Estimates for ideal, clean interfaces

CoAl(111) [Pm-3m]/Tl2PtCl6(111) [Fm-3m] by surrogate r2SCAN+rVV10 (remark: this method failed a lab check: work of separation) → ideal work of separation 1.5 J m⁻²
PbSb2O6(11-20) [P-31m]/NdGaO3(110) [Pnma] by surrogate r2SCAN+rVV10 → ideal work of separation 2 J m⁻²
NbRu(111) [P4/mmm]/YSi2(101) [I4_1/amd] by surrogate r2SCAN+rVV10 → ideal work of separation 4.3 J m⁻²
Pt2B(0001) [P6_3/mmc]/V2AlC(0001) [P6_3/mmc] by surrogate r2SCAN+rVV10 → ideal work of separation 5.6 J m⁻²
Mg(0001) [P6_3/mmc]/ZrMo2(111) [Fd-3m] by surrogate r2SCAN+rVV10 → ideal work of separation 3.3 J m⁻²
P63/mmc Ti(10-10) on R-3m SrSn2As2(0001) by surrogate r2SCAN+rVV10 → ideal work of separation 2.3 J m⁻²
ZrIr3(100) [Pm-3m]/BiO2(111) [C2/c] by surrogate r2SCAN+rVV10 (remark: this method failed a lab check: work of separation) → ideal work of separation 5.4 J m⁻²
YGa2(10-11) [P6/mmm]/Co2MnSi(110) [Fm-3m] by surrogate r2SCAN+rVV10 → ideal work of separation 2.8 J m⁻²
Mo5Si3(100) [I4/mcm]/YCu5(10-10) [P6/mmm] by surrogate r2SCAN+rVV10 → ideal work of separation 3.3 J m⁻²
SrSn(010) [Cmcm]/CaPtF6(11-20) [R-3] by surrogate r2SCAN+rVV10 (remark: this method failed a lab check: work of separation) → ideal work of separation 3.1 J m⁻²
CuZn(110) on NaF(110) (rock salt structure) by surrogate r2SCAN+rVV10 (remark: this method failed a lab check: a work of adhesion's change between two substrates) → ideal work of separation 0.6 J m⁻²
In2Ge2O7(110) [C2/m]/Pr2O2S(01-11) [P-3m1] by surrogate r2SCAN+rVV10 → ideal work of separation 1.2 J m⁻²
NbTe4(100) [P4/mcc]/WTe2(001) [Pmn2_1] by surrogate r2SCAN+rVV10 → ideal work of separation 0.3 J m⁻²
PtSi(011) covered by Sr(111) by surrogate r2SCAN+rVV10 (remark: this method has passed no lab check, and failed one on pairs that react) → ideal work of separation 2.4 J m⁻²
NiSb(0001) [P6_3/mmc]/Ga2Te5(121) [I4/m] by surrogate r2SCAN+rVV10 (remark: this method failed a lab check: work of separation) → ideal work of separation 2.1 J m⁻²
TiRe(110) [Pm-3m]/Pd4Se(001) [P-42_1c] by surrogate r2SCAN+rVV10 → ideal work of separation 4.8 J m⁻²
P6222 NbSi2(10-10) on P6222 NbGe2(10-10) by surrogate r2SCAN+rVV10 → ideal work of separation 4.4 J m⁻²
Pt(110) [Fm-3m]/CoGe2(110) [Cmce] by surrogate r2SCAN+rVV10 → ideal work of separation 4.2 J m⁻²
Fm-3m Ac(100) on R-3m CdCN2(01-12) by surrogate r2SCAN+rVV10 (remark: this method failed a lab check: work of separation) → ideal work of separation 1.3 J m⁻²
NbTe4(100) [P4/mcc]/MgAl2Se4(0001) [R-3m] by surrogate r2SCAN+rVV10 (remark: this method failed a lab check: work of separation) → ideal work of separation 0.2 J m⁻²
TaNi2(112) [I4/mmm]/PdSi(011) [Pnma] by surrogate r2SCAN+rVV10 → ideal work of separation 4 J m⁻²
Mo5Si3(100) [I4/mcm]/BeSiN2(010) [Pna2_1] by surrogate r2SCAN+rVV10 (remark: this method failed a lab check: work of separation) → ideal work of separation 2.6 J m⁻²
Cmcm Sr3Sn2O7(100) on P-43m Cu3VSe4(100) by surrogate r2SCAN+rVV10 → ideal work of separation 0.9 J m⁻²
NbP(001) [I4_1md]/MgV2O6(001) [C2/m] by surrogate r2SCAN+rVV10 (remark: this method failed a lab check: work of separation) → ideal work of separation 2.8 J m⁻²